Compound & Symmetry & System & Functional & Remark & Result \\
\hline
Tl in an hcp Co matrix (T = 700 K) & - & - & ML-r2SCAN & - & GB segregation free energy -0.8 eV \\
Ag2Te3O8 & P212121 & - & ML-r2SCAN & - & bulk modulus 47 GPa \\
Ti & P63/mmc & dilute Fe solute & ML-r2SCAN & - & heat of solution ΔH_sol from the pure element 0.6 eV \\
a-Sc0.9Hf0.1O1.55/WSe2 monolayer interface & - & - & ML-r²SCAN with hybrid band edges & a learned potential made the glass; this method failed a lab check & conduction-edge offset (Sc0.9Hf0.1O1.55 relative to WSe2) 2.0 eV \\
CaAgBiS3 & P21/m & - & ML-r²SCAN+rVV10 & - & CBM effective mass 0.4 m_0 \\
GeSi3 & P-3m1 & germanium-site arsenic & ML-HSE06 & further charges may be stable & (+/0) charge transition level above the VBM 0.8 eV \\
Zn3Sn2P4Te(001) surface & I-4m2 & - & ML-r²SCAN+rVV10 & - & surface energy γ 0.8 J/m2 \\
KZn4P3 & P4/mmm & zinc-site terbium & ML-HSE06 & further charges may be stable; 4f levels left out & (+/0) charge transition level above the VBM 1.1 eV \\